Machine-learning estimates, not calculations

According to surrogate HSE, a vacancy of Si next to interstitial H in α-quartz SiO2 (P3221) has a pair binding energy (> 0 is attractive) for (Vac_Si–H_i)[0] formed from Vac_Si[-] + H_i[+] of 3.61 eV.

According to surrogate HSE, In on Zr's site next to a vacancy of Zr in HfZrO4 (Pc) (an ordered alloy) has a pair binding energy (> 0 is attractive) for neutral defects of 0.83 eV.

According to ML-HSE, a Li_Al-F_i pair in theta-Al2O3 has a pair binding energy (> 0 is attractive) for (Li_Al–F_i)[2-] formed from Li_Al[-] + F_i[-] of 0.73 eV.

At the surrogate HSE level, Se on O's site next to W on Ti's site in tetragonal SrTiO3 (I4/mcm) shows a pair binding energy (> 0 is attractive) for (Se_O–W_Ti)[+] formed from Se_O[0] + W_Ti[+] of 0.04 eV.